Machine-learning estimates, not calculations

SiC, O on Si moving with a neighbouring V_Si, q = -2, 3C by ML-predicted r2SCAN => migration enthalpy 4.78 eV